{"compound": "tetragonal KNdW2O8", "space_group": "#82", "method": "ML-r2SCAN shifted to the HSE06 gap", "Abbe value": 37.6}
{"compound": "monoclinic Ba2PbZrO6", "space_group": "#12", "method": "ML-r2SCAN shifted to the HSE06 gap", "Abbe value": 25.6}